- FeGaP2Se6 (P-31c, trigonal), N at the Se position, optimal growth conditions for forming the defect: ML-r2SCAN+rVV10 with HSE06 band edges (remark: further charges may be stable) formation energy with Fermi level at valence band top (charge 0) 2.51 eV